Estimates for ideal, clean interfaces

Q: What does ML-estimated r2SCAN+rVV10 give for a film of P6₃/mmc Sr (101̄1) on Pnma Ca₂SiO₄ (110) (remark: this method failed a lab check: work of separation)?
A: The W_sep is 0.66 J/m².

Task: estimate the ML-estimated r2SCAN+rVV10 result for the Cr (110)–PtSi (210) interface (remark: this method has passed no lab check, and failed one on pairs that react).
Answer: W_sep 3.27 J/m²